Values estimated by a neural network for real and hypothetical materials (not calculations)

GeB8As3Pt4 (C2), (100) surface | ML-DFT-r2SCAN | work function 5.1 eV
YCu5 in contact with ZnTe(001) | ML-DFT-r2SCAN | interface energy per unit area 0.1 J/m²
Ga(010)/MoSSe monolayer (S side down) contact | ML-r2SCAN+rVV10 with HSE06 band edges (remark: this method failed a lab check) | Ec − EF at the interface 0.4 eV
BiSiBO5 (P213, No. 198) | ML-DFT-r2SCAN | bulk modulus B0 95 GPa
CdTeO3 (Pnma) | ML-DFT-r2SCAN | optical dielectric constant calculated with r2SCAN 4.5
amorphous Hf0.89Ge0.06Al0.05O1.975 | ML-r2SCAN+rVV10 (remark: a learned potential made the glass) | mass per unit volume 9.0 g/cc
Y(0001)/Sb2Te3 monolayer contact | ML-r2SCAN+rVV10 with HSE06 band edges (remark: this method failed a lab check) | Ec − EF at the interface -0.1 eV
MgZnSe2 (Pmn21, No. 31), Se vacancy hopping, ion charge: -2, path: the easiest | ML-HSE06 on a learned potential's paths | migration energy barrier 1.2 eV
ZrScSi6 (R-3m) | ML-DFT-r2SCAN | formation energy from the elements -0.3 eV per atom
Pr2SeS2 (P-3m1, No. 164), (01-12)-oriented surface | ML-DFT-r2SCAN (remark: 4f levels left out) | ionization potential (IP) 5.4 eV
BaNb2O6 (P-31m, No. 162) | ML-DFT-r2SCAN | average LTC at 300 K excluding isotope scattering, from r2SCAN Boltzmann transport calculations 2.7 W/(m·K)
ZrS2(0001) [P-3m1] deposited on Zr3GeO8(001) [I-42m] | ML-r2SCAN+rVV10 (remark: this method failed a lab check) | W_sep 0.4 J/m²
PrSiN2 (R-3m), (10-14) surface | an ML model of the study of adsorption in HSE06 (starting from r2SCAN's structures) | E_ads(H) from HSE06 -0.6 eV
CoCu3Si8 (Pm-3m), Si migration by the interstitial mechanism, path: the easiest | ML-r2SCAN on a learned potential's paths | migration energy barrier 0.8 eV
C15H18O2Pb (P-1, No. 2) | ML-r2SCAN+rVV10 | estimated electronic band gap 3.5 eV
ZnCdTe2 (P-4m2, No. 115), (112)-oriented surface | an ML model of the study of adsorption in HSE06+D4 (starting from r2SCAN's structures) | adsorption energy E_ads of CO calculated using HSE06 with the D4 dispersion correction -0.4 eV
Fr2Sb3 (Fmmm, No. 69) | ML-r2SCAN and r2SCAN+rVV10 | low-frequency dielectric constant 9
Nb in contact with GaSb(110) | ML-DFT-r2SCAN | interface energy per unit area 0.5 J/m²
ScAl2As3O12 (P-1, No. 2) | ML-r2SCAN+U | estimated electronic band gap 4.4 eV
Zr2MoO7 (P21), (20-1) surface | ML-DFT-r2SCAN | ionization potential (IP) 7.8 eV
KAuF4 (Immm) | ML-DFT-r2SCAN | hole effective mass mh* 4 m0
amorphous Fe0.52Co0.3Zr0.06Si0.12 | ML-DFT-r2SCAN (remark: a learned potential made the glass) | mass per unit volume 7.5 g/cc
a-B2Ba2O5/WS2 monolayer heterojunction | ML-r2SCAN with hybrid band edges (remark: a learned potential made the glass; this method failed a lab check) | conduction band offset (barrier for electrons) 3.3 eV
PbTi0.25Hf0.75O3/Ag0.5K0.5NbO3 heterojunction, (001) orientation, at the in-plane lattice constant of PbHf0.75Ti0.25O3 | an ML model of a dielectric-dependent hybrid+SOC (remark: this method failed a lab check) | barrier height for electrons going from PbHf0.75Ti0.25O3 to K0.5Ag0.5NbO3 -1.1 eV
GaSb0.9375As0.0625/Al0.875Ga0.125P0.5625Sb0.4375 heterojunction, (001) orientation, at the in-plane lattice constant of AlP0.25Sb0.75 | ML-HSE06+SOC (remark: this method failed a lab check) | barrier height for electrons going from GaAs0.0625Sb0.9375 to Al0.875Ga0.125P0.5625Sb0.4375 -0.2 eV
CaTe (Cmcm, No. 63), neutral vacancy on the Te sublattice (V_{Te}), Te-rich | ML-r2SCAN+rVV10 | defect formation energy 4.2 eV
Ca4La2BiPIr2 (P4/mmm) | ML-r2SCAN+rVV10 | bulk modulus B0 57 GPa
MgGa2GeN4 (I-42m, No. 121), Li dopant on a Mg site (Li_{Mg}) | ML-DFT-HSE06 (remark: further charges may be stable) | trap level Et − Ev (0/-) 0.7 eV
Pd2Ga on GaN(000-1) | ML-r2SCAN with HSE06 band edges (remark: this method failed a lab check) | Ec − EF at the interface 2.1 eV
MgBeSn2As4 (I-4, No. 82), Ti dopant on a Be site (Ti_{Be}) | ML-DFT-HSE06 (remark: further charges may be stable) | trap level Et − Ev (+/0) 0.8 eV
Ba2Sc6Sb4S7F (Pm) | ML-r2SCAN+rVV10 | Drude plasma frequency 3.0 eV
CaSe(100) [Fm-3m] covered by CsBr(110) [Pm-3m], coincidence cell 2 | ML-r2SCAN+rVV10 with HSE06 band edges | barrier height for holes going from CsBr to CaSe -1.9 eV